Rough figures, taken from calculations and perturbed at random

| Formula | Space group | System | Theory | Remark | Result |
|---|---|---|---|---|---|
| m-hafnium dioxide | - | N–H defect pair (N_O–H_i) | approximate DFT-HSE06 | - | E_bind ((N_O–H_i)^{2-} formed from N_O^{-} + H_i^{-}, positive if bound) -0.02 eV |
| ZrSiO4 (zirconium orthosilicate) | I41/amd, No. 141 | Al–Y defect pair (AlSi–YZr) | approximate DFT-HSE06 | - | ε(-/0) − Ev 0.53 eV |
| ordered Hf0.5Zr0.5O2 | Pc, No. 7 | Co hopping between interstitial positions, ordered ferroelectric, q=+3 | approximate DFT-HSE06 | At the highest saddle the closed shell isn't the lowest electronic state; If the spin changes on the way, to 2 unpaired electrons, the barrier in r2SCAN in the smaller cell could be as low as 3.18 eV; If the spin changes on the way, to 4 unpaired electrons, the barrier in r2SCAN could be as low as 2.86 eV; If the spin changes on the way, to 4 unpaired electrons, the barrier in HSE06 could be as low as 2.88 eV | migration energy (Em) parallel to [1 0 0] 3.66 eV |
| zincblende Si0.5Ge0.5 | F-43m, No. 216 | P–Sb defect pair (PSi–SbSi), ordered alloy | approximate DFT-HSE06 | P_Si(+1) can rearrange into a lower defect | E_bind (neutral defects, positive if bound) -0.19 eV |
| periclase (magnesia) | - | Al–Ti defect pair (AlMg–TiMg) | approximate DFT-HSE06 | - | ε(+/2+) − Ev 4.46 eV |
| SnO2 (stannic oxide) | P42/mnm, No. 136 | Zr–vacancy pair moving on the Sn sublattice, rutile, q=-4 | approximate DFT-r2SCAN | - | migration barrier for 3D diffusion 3.17 eV |
| cubic Y2O3 | Ia-3 | Ge on Y's site next to Zr on Y's site | approximate DFT-HSE06 | - | ε(0/2+) − Ev 2.63 eV |
| wurtzite GaN | P63mc | C on N's site next to Zn on Ga's site | approximate DFT-HSE06 | the host may rearrange around C_N(+3) | E_bind ((C_N–Zn_Ga)^{4+} formed from C_N^{3+} + Zn_Ga^{0} + h⁺, positive if bound) 4.05 eV |